Estimated by a model fitted to DFT

We ran ML-estimated r2SCAN+rVV10 on the monoclinic MoO2(100)/orthorhombic LaGaO3(110) interface (remark: this method failed a lab check: work of separation) and found that its work of separation is 1.78 J m⁻².

We ran ML-estimated r2SCAN+rVV10 on the trigonal SrMg2Sb2(0001)/rhombohedral RbSmS2(0001) interface and found that its work of separation is 0.21 J m⁻².